Estimated by a model fitted to DFT

compound & case & theory & energy barrier for diffusion (excluding formation) [eV] \\
\hline
CdTe & interstitial Mn atom carrying total charge +2, zinc-blende & surrogate r2SCAN & 0.5 \\